Estimates for ideal, clean interfaces

orthorhombic titanium monosilicide (210)/aragonite-type lanthanum borate (101) stack by surrogate r²SCAN+rVV10 (remark: this method failed a lab check: work of separation) => work of separation (WoS) 1.09 J/m2
cubic niobium-germanium (100)/CsCl-type thallium chloride (100) stack by surrogate r²SCAN+rVV10 (remark: this method failed a lab check: work of separation) => work of separation (WoS) 0.97 J/m2
cubic ScPt (111)/cubic MgAu (111) stack by surrogate r²SCAN+rVV10 => work of separation (WoS) 2.95 J/m2
beryllium (0001) in contact with Ti-terminated 211 MAX-type Ti₂SC (0001) by surrogate r²SCAN+rVV10 (remark: this method has passed no lab check, and failed one on pairs that react) => interfacial cleavage energy 4.11 J/m2